Predictions of a model fitted to DFT (not simulated directly):

We ran ML-DFT-r2SCAN on the platinum–palladium anti-site defect pair in Pd5Pt2Sr (Immm) (charge: 0) and found that its formation energy of a close antisite pair is 0.05 eV.
We ran ML-DFT-r2SCAN on TiMnIrAl (I-4m2) and found that its E_form is -0.74 eV/atom.
We ran ML-r2SCAN+rVV10 on Ti3C2Cl2/1L-PdS2 and found that its work of separation without relaxation is 0.25 J m-2.
When CeNaTe2 (R-3m) is calculated with ML-DFT-r2SCAN, the hole mass is 12.1 m_0.